InPdU in P-62m, hexagonal, vacancy-mediated palladium self-diffusion, path: the easiest; ML-r²SCAN on a learned potential's paths; migration barrier: 1.27 eV
Sc3La2Si in Pmc21, orthorhombic, neutral lanthanum vacancy (V_La), La-rich; ML-r²SCAN; defect formation energy: 1.85 eV
amorphous Ta47Ca29La24 oxide; ML-r²SCAN+rVV10 (remark: a learned potential made the glass); density: 6.51 g/cm³
Tb5O10S2Cl3 in C2/m, monoclinic, Cl_i diffusion, ion charge: -1, path: the easiest; ML-HSE06 on a learned potential's paths; migration barrier: 0.59 eV
W in Im-3m, dilute Rh solute; ML-r²SCAN; heat of solution from its element: 0.97 eV
MoSSe monolayer (Se side down)/HfTe2; ML-r²SCAN+rVV10; unrelaxed work of separation: 0.26 J/m²
calcium tetrafluoroborate in P4/nnc, tetragonal; ML-r²SCAN; shear modulus: 15.6 GPa
Sc2Ca3O6 in I4/mmm, tetragonal, calcium on the scandium site (Ca_Sc); ML-r²SCAN with HSE06 band edges (remark: further charges may be stable); transition level above valence band (0/-1): 0.78 eV
Bi2Se2S in R3m, rhombohedral, substitutional fluorine impurity at the sulfur site (F_S); ML-r²SCAN+rVV10 with HSE06 band edges (remark: further charges may be stable); transition level above valence band (+1/0): 1.09 eV
ScSr2O3I in Imm2, orthorhombic; ML-r²SCAN; mean electron mass: 0.65 electron masses
silicon tantalum aluminum oxide glass (Si0.43Ta0.31Al0.26O2.025); ML-HSE06 (remark: a learned potential made the glass); estimated gap with tail states: 4.92 eV
strontium orthogermanate in I4/mmm, tetragonal, (001) surface plane; ML-r²SCAN; ionization potential: 3.88 eV